Estimates from a network trained on simulations.

Within ML-r²SCAN+rVV10, tetragonal Au1 Cs1 Se2 (space group P4/mbm) is found to have an electron effective mass m_e* along the c direction of 0.30 mₑ.
Within ML-r²SCAN+U+rVV10, tetragonal Cd2 I6 V1 (space group I-42d) is found to have an electron effective mass m_e* along the c direction of 0.90 mₑ.
tetragonal Cu2 O4 Zn1 (space group I41/a) was studied in ML-r²SCAN, where its electron effective mass m_e* along the c direction equals 2.33 mₑ.
trigonal O6 Pb1 Ra1 Se1 (space group P312) was studied in ML-r²SCAN, where its electron effective mass m_e* along the c direction equals 0.62 mₑ.
orthorhombic Ba1 Br6 Na4 (space group Cmcm) was studied in ML-r²SCAN+rVV10, where its electron effective mass m_e* along the c direction equals 1.23 mₑ.
Within ML-r²SCAN, Sr2MgSi2O7 (space group P-421m) is found to have an electron effective mass m_e* along the c direction of 0.49 mₑ.
Within ML-r²SCAN+U, triclinic Mn3(AsO4)2 (manganese(II) arsenate) (space group P-1) is found to have an electron effective mass m_e* along the c direction of 0.41 mₑ.
orthorhombic Ga1 H4 Rb1 (space group Pnma) was studied in ML-r²SCAN, where its electron effective mass m_e* along the c direction equals 0.96 mₑ.
MnBi2SnO6 (space group R3) was studied in ML-r²SCAN+U, where its electron effective mass m_e* along the c direction equals 0.93 mₑ.
Within ML-r²SCAN+rVV10, C14H8Br2O2 (space group P21212) is found to have an electron effective mass m_e* along the c direction of 6.2 mₑ.
tetragonal Fe1 In1 Mg2 S4 (space group I-42m) was studied in ML-r²SCAN, where its electron effective mass m_e* along the c direction equals 4.1 mₑ.
Within ML-r²SCAN+rVV10, rhombohedral KLaS2 (potassium lanthanum sulfide) (space group R-3m) is found to have an electron effective mass m_e* along the c direction of 0.81 mₑ.
Within ML-r²SCAN+U, monoclinic Fe2 La1 O9 Sr2 Te1 (space group Pm) is found to have an electron effective mass m_e* along the c direction of 1.68 mₑ.
Within ML-r²SCAN+rVV10, MgScGaSe3 (space group Cmcm) is found to have an electron effective mass m_e* along the c direction of 1.17 mₑ.
Within ML-r²SCAN, Tl2UO2F4 (space group C2/m) is found to have an electron effective mass m_e* along the c direction of 26.5 mₑ.
Within ML-r²SCAN+rVV10, trigonal Gd1 H12 O12 Sb1 Zn2 (space group P-3) is found to have an electron effective mass m_e* along the c direction of 0.51 mₑ.